Note: every value here is a machine-learned estimate of the named method's result; none was calculated or measured. Some random noise has been added.

For a single B atom replacing Si at the buried interface of Nb (bcc)-covered SiGe(001) (remark: an idealized interface), the best-site segregation energy expected from ML-estimated r2SCAN is about -1.3 eV.
Going by ML-estimated r2SCAN, the minimum segregation energy (interface minus semiconductor interior, at the most favourable site) for interstitial N sitting between the amorphous Sc0.6La0.4O1.5 film and the Si(001) surface (remark: an idealized interface; a learned potential made the glass) should be -1.0 eV.
For the segregation energy (minimum dopant energy over interface sites minus its energy within the semiconductor) for Sb occupying one Si site at the buried interface of Rh-covered SiGe(001) (remark: an idealized interface), the ML-estimated r2SCAN value is -0.9 eV.
If ML-estimated r2SCAN is used for an extra Hf atom between lattice sites at the interface between Na and Si(001) (remark: an idealized interface), the resulting interfacial segregation energy (energy at the preferred interface site, taking the semiconductor interior as zero) is -1.81 eV.
ML-estimated r2SCAN puts the solute segregation energy (energy with the dopant at its preferred interface site less that with it in the semiconductor) for an interstitial Al atom at the plane of contact between Ir2Si (Co2Si type) and Si(111) (remark: an idealized interface) at about -3.82 eV.
Going by ML-estimated r2SCAN, the minimum segregation energy (interface minus semiconductor interior, at the most favourable site) for the Al-on-Si substitution in the interfacial region of Sn/Si(111) (remark: an idealized interface) should be -1.0 eV.
ML-estimated r2SCAN puts the segregation energy for the F interstitial located at the Si(001)/Os boundary (remark: an idealized interface) at -1.4 eV.
Next is the Te-on-Si substitution at the junction of Hf5Ge3 and Si(111) (remark: an idealized interface), where ML-estimated r2SCAN puts the dopant segregation energy (positive if the dopant prefers the semiconductor interior to every interface site) at -1.63 eV.
